Approximate values from a learned model (not simulated directly):

ML-r²SCAN run on LiZr2O2N (P-3m1, no. 164), Vac_Zr× center, Zr-rich finished: defect formation energy = 1.68 eV
ML-r²SCAN run on BaCdP4O12 (P2_1/c, no. 14), at 300 K finished: monoisotopic lattice thermal conductivity = 1.11 W/mK
an ML model of the study of a defect (r2SCAN, against HSE06's band edges) run on CuSCN (R3m, no. 160), Al_i center (remark: further charges may be stable) finished: defect formation energy at mid-gap under the most favorable growth conditions = 5.32 eV
ML-r2SCAN+rVV10 with HSE06 band edges run on Pm-3m HfRu(111) on Cmcm Ta3N5(110) (remark: this method failed a lab check) finished: electron Schottky barrier = 0.25 eV